{"compound": "Np8CoZn3", "space_group": "P63mc", "method": "ML-r²SCAN", "permittivity at 633 nm (ε2)": 30.5}